Compound  Theory  Interface dipole potential [eV]
Bi2GeO5(100) [Cmc21]/PbS(111) [Fm-3m] interface  ML-r2SCAN+rVV10  0.46
WN(0001) [P-6m2]/SmSF(001) [P4/nmm] interface  ML-r2SCAN+rVV10  0.58
Fm-3m Li2S(110) on Pnma YScO3(001)  ML-r2SCAN+rVV10  -0.17
CuScO2(11-20) [P63/mmc]/LiF(100) [Fm-3m] interface  ML-r2SCAN+rVV10  0.52
CdSe(100) [F-43m]/4H SiC(11-20) interface  ML-r2SCAN+rVV10  -0.45
SrIn2O4(100) [Pnma]/LaOBr(001) [P4/nmm] interface  ML-r2SCAN+rVV10  0.02
NiSi2(110) [Fm-3m]/Si2N2O(110) [Cmc21] interface, lattice match 4  ML-r2SCAN+rVV10  -0.19
SrTe(100) [Fm-3m]/Si3Ge(112) [P-4m2] [diamond structure (110)] interface  ML-r2SCAN+rVV10  -1.64